Neither calculated nor measured, every value below is a machine-learned model's estimate of what the named method would find. Some random noise has been added.

Property: solute segregation energy (energy with the dopant at its preferred interface site less that with it in the semiconductor); system: a single Mo interstitial sitting between the La film and the Si(100) surface (remark: an idealized interface); surrogate r²SCAN value: -1.9 eV.
In this work, the interfacial dopant segregation energy for interstitial N at the buried interface of Hf5Ge3-covered SiGe(100) (remark: an idealized interface) at the surrogate r²SCAN level is about -2.69 eV.
For the segregation energy (energy change on moving the dopant from inside the semiconductor to its most stable interface site) for an interface between Ga0.9Al0.1O1.5 and Si(100) containing N at an interstitial site (remark: an idealized interface; a learned potential made the glass), the surrogate r²SCAN value is about -1.3 eV.
Modelling the Ni_i defect in the interfacial region of Hf5Ge3/SiGe(110) (remark: an idealized interface) with surrogate r²SCAN, one finds that the best-site segregation energy is -0.63 eV.
Note on a substitutional Sn atom at the buried interface of ScCo-covered Si(110) (remark: an idealized interface): segregation energy (final minus initial energy as the dopant leaves the semiconductor interior for the best interface site) with surrogate r²SCAN is -0.26 eV.
For the best-site segregation energy (interface minus semiconductor interior) of an interstitial Li atom at the YGa2/Si(100) interface (remark: an idealized interface), surrogate r²SCAN yields -0.36 eV.
The surrogate r²SCAN result for the best-site segregation energy (interface minus semiconductor interior) of substitutional As on the Si site placed at the ZrW2-on-Si(100) interface (remark: an idealized interface) is -0.93 eV.
System: the PtGe/Si(111) heterointerface hosting one Hf atom in an interstitial position (remark: an idealized interface); functional: surrogate r²SCAN; segregation energy (final minus initial energy as the dopant leaves the semiconductor interior for the best interface site): -2.6 eV.
In this work, the best-site segregation energy for a single As atom replacing Ge at the interface of Ge(111) with an overlayer of C49-TiSi2 (remark: an idealized interface) at the surrogate r²SCAN level is -1.7 eV.
The segregation energy for a single Mo interstitial at the buried interface of V5Si3-covered SiGe(110) (remark: an idealized interface), according to surrogate r²SCAN, is -2.9 eV.
For substitutional C at an interface site in the TiAl/Si(100) stack (remark: an idealized interface), the segregation energy per dopant atom at the surrogate r²SCAN level of theory is -1.3 eV.
For a system consisting of interstitial H at the interface between ZrGe (FeB type) and Ge(111) (remark: an idealized interface), the surrogate r²SCAN dopant segregation energy is -0.6 eV.
Entry for the CoSi2/Ge(111) heterointerface hosting an extra Cu atom between lattice sites (remark: an idealized interface): surrogate r²SCAN interfacial segregation energy (energy at the preferred interface site, taking the semiconductor interior as zero) = about -1.1 eV.
For a system consisting of Sn on a host lattice site at the boundary between Si(110) and a film of YC2 (remark: an idealized interface), the surrogate r²SCAN bulk-to-interface transfer energy (dopant energy at the best interface site minus that in the semiconductor) is -0.4 eV.
The entry for the Se_Ge substitutional defect at the plane of contact between Mo3Si and Ge(111) (remark: an idealized interface) records the surrogate r²SCAN bulk-to-interface segregation energy as -2.7 eV.
At the surrogate r²SCAN level, the interface segregation energy (referenced to the dopant inside the semiconductor, negative if the best interface site attracts it) for the La3In/Si(100) interface with the Pt interstitial (remark: an idealized interface) is -3.4 eV.
In the surrogate r²SCAN description of interstitial Sc at the interface of SiGe(100) with an overlayer of Ti (remark: an idealized interface), the interface segregation energy (lowest-energy interface site minus semiconductor bulk site) is -2.5 eV.
The surrogate r²SCAN segregation energy (best interface site versus semiconductor bulk, negative values favour pile-up) for vanadium at an interstitial site at the plane of contact between Lu3Si5 and Ge(110) (remark: an idealized interface) is -2.40 eV.
